Estimated by a model fitted to DFT

Pnma ZrPtGe(001) on Pm-3m BaSnO3(100); ML-estimated r²SCAN+rVV10 (remark: this method failed a lab check: work of separation); work of separation (WoS): 2.15 J/m^2
MAX-phase Ti2AlN(10-10) deposited on cubic TiW(100) [bcc (100)]; ML-estimated r²SCAN+rVV10; work of separation (WoS): 2.35 J/m^2